# Estimates from a network trained on simulations for possibly hypothetical materials

Calculations on CaPtMg in P213 with ML-r²SCAN yield an interband ε2 (1.5 eV) of 20.

With ML-r²SCAN, we obtain for SmNi2Si2 in I4/mmm a transverse sound speed of 3.3 km/s.